Compound	Space group	System	Theory	Remark	(0/-1) acceptor level above the valence band [eV]
tetragonal gallium niobate	I41md, No. 109	nitrogen replacing oxygen (NO)	ML-HSE06	further charges may be stable	1.39
tetragonal Ag2BeGeSe4	I-4, No. 82	nitrogen replacing selenium (NSe)	ML-r2SCAN with HSE06 band edges	further charges may be stable	0.11